Formula & Symmetry & Theory & Bulk modulus K [GPa] \\
\hline
LiBa$_2$Zn$_{16}$ & #160 & ML-r²SCAN+rVV10 & 63 \\
NaBaAs & #95 & ML-r²SCAN+rVV10 & 33 \\
GeAs$_4$Te$_7$ & #164 & ML-r²SCAN+rVV10 & 37 \\
RaBe2O4 & P21/m & ML-r²SCAN+U & 92 \\
Nb4P3N & Pmm2 & ML-r2SCAN meta-GGA & 215 \\
WRuSb & #216 & ML-r2SCAN meta-GGA & 198 \\
K$_8$Zn$_2$In$_5$VTe$_{16}$ & #119 & ML-r²SCAN+rVV10 & 23 \\
ScZrPt$_4$Os$_2$ & #38 & ML-r2SCAN meta-GGA & 246 \\
BaMg$_4$Ge$_2$Si & #123 & ML-r2SCAN meta-GGA & 53 \\
Sr$_4$CuO$_5$ & #146 & ML-r2SCAN meta-GGA & 94 \\
SrCu$_9$V$_4$ & #140 & ML-r2SCAN meta-GGA & 118 \\
Dy$_3$HfMnGa$_7$Sn$_{42}$Os & #10 & ML-r2SCAN meta-GGA & 53 \\
La$_2$MgMnO$_6$ & #148 & ML-r²SCAN+U & 164 \\
La5RuBi2 & Pnma & ML-r²SCAN+rVV10 & 49 \\
sodium carbonate (Na$_2$CO$_3$) & #11 & ML-r2SCAN meta-GGA & 52 \\
CaSr5Pd2 & Cm & ML-r²SCAN+rVV10 & 18 \\